melt-quenched amorphous Hf–Sb–Te–Se (14 at.% Hf, 46 at.% Sb, 31 at.% Te and 9 at.% Se) by ML-r²SCAN with HSE06's shift (remark: a learned potential made the glass; this method failed a lab check) → estimated Tauc band gap 0.7 eV
melt-quenched amorphous tin zinc indium oxide (Sn0.52Zn0.35In0.13O1.585) by ML-r²SCAN+rVV10 (remark: a learned potential made the glass) → Young's modulus 117 GPa